crystal; space group; theory; G [GPa]
triclinic LiGdMg₂(BF₄)₈; P-1; ML-r2SCAN+rVV10; 16.5